These calculated values have been blurred a little, so none is exact

N on As's site next to S on As's site in zinc-blende GaAs (F-43m) was studied in approximate HSE (remark: the host may rearrange around N_As–S_As(-1)), where its transition level below conduction band (+1/-1) equals 0.77 eV.
Within approximate HSE, the Cu-Al pair (Cu_i–Al_Si) in alpha-quartz SiO2 (P3_221) (remark: the host may rearrange around Al_Si–Cu_i(-2)) is found to have a transition level below conduction band (0/-2) of 1.03 eV.